Predictions of a model fitted to DFT for possibly hypothetical materials (not first-principles results).

ML-r2SCAN meta-GGA run on Rb2CuAlP2 (Ibam) finished: electronic part of the relative permittivity at the r²SCAN level = 6.68